Estimates, from a fitted model

For each compound: ML-estimated transverse speed of sound [km/sec]; ML-estimated Debye temperature Θ_D [K]; ML-estimated formation enthalpy [eV/atom]
Sr₂MgAs₂ | 2.55 270 -1.19
AlGeO₃ | 4.29 620 -2.61
P6₃/mmc Zr₂AlN₀.₈O₀.₂ | 4.08 500 -1.32